At the ML-r2SCAN level, Na2BaUS4 in I-4m2 shows a formation enthalpy with spin-orbit coupling of -1.86 eV atom⁻¹.
According to ML-r²SCAN shifted to the HSE06 gap, ordered Cs0.5K0.5Y5S8 in P3 has a static refractive index n(0) of 2.27.
According to ML-r²SCAN+rVV10 with HSE06 band edges, the Se_i defect in spinel In2MgSe4 (in the growth limit that most favours this defect) (remark: further charges may be stable) has a defect formation energy at the valence band maximum (q = +2) of 0.37 eV.
According to ML-HSE06, the (110) surface of Ag2MgSnS4 in I-4 (from the bulk band edges) has a CBM depth below vacuum of 4.84 eV.
At the ML-r2SCAN level, SrCaSi in Pnma shows an estimated bandgap volume deformation potential αV of 1.38 eV.
According to ML-r²SCAN+rVV10 shifted to the HSE06 gap, Sr3CdBr8 in R-3m has a lowest photon energy with direct absorption coefficient α_dir ≥ 10 μm⁻¹ of 5.28 eV.
At the ML-r2SCAN level, FeNi6 in R-3 shows an imaginary dielectric function ε2 (interband only) at 1.25 eV of 29.4.
At the ML-r²SCAN with HSE06's shift level, amorphous Ta56Sb28P16 oxide (remark: a learned potential made the glass; this method failed a lab check) shows a refractive index at 633 nm of 1.985.